Estimated by a model fitted to DFT

Pnma Ni2Si(001) on Cmc21 Ge2ON2(110) / estimated r2SCAN+rVV10 (remark: this method failed a lab check: work of separation) / interface separation energy: 2.6 J/m²
Cu(110) [Fm3̄m] with a Ni₃Sn₄(201̄) [C2/m] overlayer / estimated r2SCAN+rVV10 / interface separation energy: 2.5 J/m²
Pnma PdSi(101) on P-4m2 InGaP2(100) [zincblende (110)] / estimated r2SCAN+rVV10 (remark: this method failed a lab check: work of separation) / interface separation energy: 1.3 J/m²
Pnma GeS(100) on R-3m SnSb2Te4(0001) / estimated r2SCAN+rVV10 / interface separation energy: 0.3 J/m²
Nb(110)/SiO₂(101) (α-cristobalite type) interface / estimated r2SCAN+rVV10 (remark: this method failed a lab check: a work of adhesion's change between two substrates) / work of interfacial separation per unit area: 0.7 J/m²
SnWO₄(010) [Pnna] with a Ru(101̄0) [P6₃/mmc] overlayer / estimated r2SCAN+rVV10 (remark: this method failed a lab check: work of separation) / interface separation energy: 1.3 J/m²
Ir(100) [Fm3̄m] with a VB₂(101̄1) [P6/mmm] overlayer / estimated r2SCAN+rVV10 / interface separation energy: 5.1 J/m²
SrF₂(110) [Fm3̄m] with a Pd₃Sn(100) [Pm3̄m] overlayer / estimated r2SCAN+rVV10 (remark: this method failed a lab check: work of separation) / interface separation energy: 0.6 J/m²
Fm-3m TbAs(100) on I-4 Ni3P(110) / estimated r2SCAN+rVV10 / interface separation energy: 1.8 J/m²
NiAs(101̄1) [P6₃/mmc] with a Fe(110) [Im3̄m] overlayer / estimated r2SCAN+rVV10 / interface separation energy: 3.6 J/m²
I41/amd LuVO4(110) on P-31m CaSb2O6(11-20) / estimated r2SCAN+rVV10 / interface separation energy: 1.5 J/m²
W(110) on CoSi2(110) (fluorite structure) / estimated r2SCAN+rVV10 (remark: this method has passed no lab check, and failed one on pairs that react) / work of interfacial separation per unit area: 4.6 J/m²
P4/mbm Ta3B2(111) on F-43m TiCoSb(110) / estimated r2SCAN+rVV10 (remark: this method failed a lab check: work of separation) / interface separation energy: 3.6 J/m²
BaH₂(001) [Pnma] with a ZnSe(111)A [F4̄3m] overlayer / estimated r2SCAN+rVV10 / interface separation energy: 1.1 J/m²
Cu₂CdSnTe₄(001) [I4̄2m] with a CuSe₂(101) [Pnnm] overlayer / estimated r2SCAN+rVV10 (remark: this method failed a lab check: work of separation) / interface separation energy: 0.6 J/m²
ZrCoBi(110) [F4̄3m] with a PdAs₂(110) [Pa3̄] overlayer / estimated r2SCAN+rVV10 (remark: this method failed a lab check: work of separation) / interface separation energy: 2.4 J/m²